Surrogate-model predictions

film of CoAl (110) on InTe (111)
functional: ML-r2SCAN+rVV10
work of separation: 1.9 J/m²

film of HfH₂ (112) on Ir (100)
functional: ML-r2SCAN+rVV10
work of separation: 4.3 J/m²

film of Ba₃SnO (100) on Ni₃Se₂ (101̄1)
functional: ML-r2SCAN+rVV10
work of separation: 1.6 J/m²

film of TiRu (100) on Nb₂O₅ (001)
functional: ML-r2SCAN+rVV10
remark: this method failed a lab check: work of separation
work of separation: 3.1 J/m²